Estimated by a model fitted to DFT

formula & theory & remark & W$_{sep}$ [J/m^2] \\
\hline
P6$_{3}$/mmc Ti(0001) on an I4$_{1}$/amd Sn(110) substrate & estimated r2SCAN+rVV10 & - & 2.9 \\
Si-ended La$_{2}$SiO$_{5}$(010)/Cr(110) interface & estimated r2SCAN+rVV10 & this method failed a lab check: a work of adhesion's change between two substrates & 1.2 \\
Cmcm Nb$_{2}$B$_{3}$(010) on a P6/mmm TaB$_{2}$(10$\bar{1}$2) substrate & estimated r2SCAN+rVV10 & - & 5.4 \\
Fd-3m Lu2Sn2O7(110) on Fm-3m K2S(110) & estimated r2SCAN+rVV10 & - & 1 \\
Pm$\bar{3}$m YAg(111) on an I$\bar{4}$2d ZnCN$_{2}$(110) substrate & estimated r2SCAN+rVV10 & this method failed a lab check: work of separation & 1.5 \\
I4/mcm Mo$_{5}$Si$_{3}$(110) on a P6$_{3}$/mcm Zr$_{5}$Si$_{3}$(10$\bar{1}$0) substrate & estimated r2SCAN+rVV10 & - & 3.9 \\
Fd$\bar{3}$m YRh$_{2}$(100) on an I$\bar{4}$2d MgSiAs$_{2}$(101) substrate & estimated r2SCAN+rVV10 & this method failed a lab check: work of separation & 2.4 \\
I4$_{1}$md NbAs(103) on a Cmcm YGe(010) substrate & estimated r2SCAN+rVV10 & - & 1.9 \\
P63/mcm Hf5Al3N(10-10) on Pm-3m LaCd(100) & estimated r2SCAN+rVV10 & - & 2.4 \\
P21/m TaSe3(001) on P63/mmc NiSb(0001) & estimated r2SCAN+rVV10 & - & 1.9 \\
I4/mcm Pt$_{3}$Ge(101) on a Pnma IrSi(010) substrate & estimated r2SCAN+rVV10 & - & 3.4 \\
P6$_{3}$/mmc Co(0001) on a Pm$\bar{3}$m Na$_{3}$OCl(100) substrate & estimated r2SCAN+rVV10 & this method failed a lab check: work of separation & 1 \\
Cmcm Pd$_{3}$S(110) on a Pnma CaTiO$_{3}$(100) substrate & estimated r2SCAN+rVV10 & this method failed a lab check: work of separation & 0.7 \\
P4/nmm HfSiS(001) on a Fm$\bar{3}$m Co(100) substrate & estimated r2SCAN+rVV10 & - & 2.2 \\
C49-structured TiSi$_{2}$(001)/La(111) interface & estimated r2SCAN+rVV10 & this method has passed no lab check, and failed one on pairs that react & 2.6 \\
P2$_{1}$/m HfTe$_{3}$(001) on a P6$_{3}$/mmc Be(10$\bar{1}$0) substrate & estimated r2SCAN+rVV10 & - & 0.7 \\